CoSi₂(110)/1L-GeSe junction by ML-r2SCAN+rVV10 -> rigid work of separation 1.85 J m-2
VN(100)/1L-ZrS₂ junction by ML-r2SCAN+rVV10 -> rigid work of separation 0.86 J m-2
Pd(110)/1L-PbI₂ junction by ML-r2SCAN+rVV10 -> rigid work of separation 1.54 J m-2
Cu₃Au(111)/1L-WSSe (S side down) junction by ML-r2SCAN+rVV10 -> rigid work of separation 0.72 J m-2
NbSe₂/1L-MoSe₂ junction by ML-r2SCAN+rVV10 -> rigid work of separation 0.32 J m-2
ZrN(100)/1L-α-In₂Se₃ (tetrahedral In down) junction by ML-r2SCAN+rVV10 -> rigid work of separation 1.58 J m-2
TiC(100)/1L-GaSe junction by ML-r2SCAN+rVV10 -> rigid work of separation 0.40 J m-2
Cu(111)/1L-GeS junction by ML-r2SCAN+rVV10 -> rigid work of separation 1.14 J m-2
monolayer MoTe2 on Pt(111) by ML-r2SCAN+rVV10 -> rigid work of separation 1.41 J m-2
Mg(101̄0)/1L-SnS junction by ML-r2SCAN+rVV10 -> rigid work of separation 0.66 J m-2
Hf(101̄0)/1L-WS₂ junction by ML-r2SCAN+rVV10 -> rigid work of separation 2.38 J m-2
NiAl(110)/1L-antimonene junction by ML-r2SCAN+rVV10 -> rigid work of separation 1.08 J m-2
monolayer MoSSe (S side down) on TiS2 by ML-r2SCAN+rVV10 -> rigid work of separation 0.29 J m-2
TiC(100)/1L-arsenene junction by ML-r2SCAN+rVV10 -> rigid work of separation 0.63 J m-2
Bi(0001)/1L-SnSe₂ junction by ML-r2SCAN+rVV10 -> rigid work of separation 0.37 J m-2
Sb(011̄2)/1L-MoSSe (S side down) junction by ML-r2SCAN+rVV10 -> rigid work of separation 0.37 J m-2
Tl(0001)/1L-arsenene junction by ML-r2SCAN+rVV10 -> rigid work of separation 0.48 J m-2
PtTe₂/1L-TiS₃ junction by ML-r2SCAN+rVV10 -> rigid work of separation 0.34 J m-2
monolayer WS2 on Ru(0001) by ML-r2SCAN+rVV10 -> rigid work of separation 1.48 J m-2
Y(0001)/1L-SnS₂ junction by ML-r2SCAN+rVV10 -> rigid work of separation 8.66 J m-2
monolayer Bi2Se3 on ZrSiTe by ML-r2SCAN+rVV10 -> rigid work of separation 0.26 J m-2
NbS₂/1L-ZrS₂ junction by ML-r2SCAN+rVV10 -> rigid work of separation 0.26 J m-2
As(011̄2)/1L-BiOI junction by ML-r2SCAN+rVV10 -> rigid work of separation 0.27 J m-2
monolayer SnO on Ta2Se by ML-r2SCAN+rVV10 -> rigid work of separation 0.23 J m-2